# Neural-network predictions for real and hypothetical materials (not simulated directly)

Task: estimate the ML-r²SCAN result for La3CuZn2In3 in P-62m, hexagonal.
Answer: imaginary part of the interband dielectric function at 0.75 eV 46.1

Task: estimate the ML-r²SCAN result for Au5Hf2 in C2/c, monoclinic.
Answer: imaginary part of the interband dielectric function at 0.75 eV 44.9

Task: estimate the ML-r²SCAN result for Ba8Ag2Ga in P4/m, tetragonal.
Answer: imaginary part of the interband dielectric function at 0.75 eV 36.2

Task: estimate the ML-r²SCAN result for MgFeZn4 in R3m, rhombohedral.
Answer: imaginary part of the interband dielectric function at 0.75 eV 47.5

Task: estimate the ML-r²SCAN result for Y7Zr4Zn3Co7Rh7 in Cmcm, orthorhombic.
Answer: imaginary part of the interband dielectric function at 0.75 eV 48.7

Q: What does ML-r²SCAN give for ZrTaMnRu in P4mm, tetragonal?
A: The imaginary part of the interband dielectric function at 0.75 eV is 26.6.

Q: What does ML-r²SCAN give for CaAu5Sn6 in C2/m, monoclinic?
A: The imaginary part of the interband dielectric function at 0.75 eV is 81.

Q: What does ML-r2SCAN+rVV10 give for Sr2Y2GaCu2Si in Cmm2, orthorhombic?
A: The imaginary part of the interband dielectric function at 0.75 eV is 33.1.

Q: What does ML-r²SCAN give for HoPtSn in P-62m, hexagonal?
A: The imaginary part of the interband dielectric function at 0.75 eV is 7.9.

Task: estimate the ML-r²SCAN result for BaAg6Au6 in Immm.
Answer: imaginary part of the interband dielectric function at 0.75 eV 61

Q: What does ML-r²SCAN give for ScHfIn in I4mm, tetragonal?
A: The imaginary part of the interband dielectric function at 0.75 eV is 30.8.

Task: estimate the ML-r²SCAN result for LaMg2Zn in P4/nmm, tetragonal.
Answer: imaginary part of the interband dielectric function at 0.75 eV 53